Learned estimates of DFT results for known or invented materials.

In0.875Al0.125P/MgSe0.9375Te0.0625 on InP(001) | ML-HSE06 + spin-orbit coupling (remark: this method failed a lab check) | electron barrier from the first layer into the second 0.58 eV